# Machine-learning estimates for real and hypothetical materials (not simulated directly)

compound & symmetry & theory & result \\
\hline
Li3BiMnO6 & C2 & ML-r2SCAN+U & largest local spin moment inside an integration sphere 2.6 μB \\
Ni$_3$Sr$_2$Pt & P$\bar{1}$ & ML-r²SCAN & product of bulk resistivity and mean free path (ρ$_{0λ}$) along the optimal axis 18 ×10⁻¹⁶ Ω m² \\
Sc$_4$Pd$_3$Ga$_{16}$ & P4/mmm & ML-r²SCAN & imaginary part of the interband dielectric function at 3 eV 19 \\
NaFe2Si2Se5S2 & P-42m & ML-r²SCAN & elastic constant C$_{11}$ 49 GPa \\